Machine-learning estimates for materials that may not exist (not simulated directly):

## interface between Li(110) and LaScO$_3$(100)
ML-r2SCAN+rVV10 results
remark: this method failed a lab check
ideal work of separation: 1.22 J m⁻²

## single-layer h-BN/Re(0001)
ML-r2SCAN+rVV10 with HSE06 band edges results
remark: this method failed a lab check
n-SBH: 2.15 eV